Estimates for ideal, clean interfaces

{"compound": "LaZn (111)/FePd (001) stack", "method": "ML-r²SCAN+rVV10", "work per unit area to separate the interface into two free surfaces [J/m2]": 2.98}
{"compound": "Fd-3m C(110) on Fm-3m Mg2Ge(110)", "method": "ML-r²SCAN+rVV10", "work per unit area to separate the interface into two free surfaces [J/m2]": 2.45}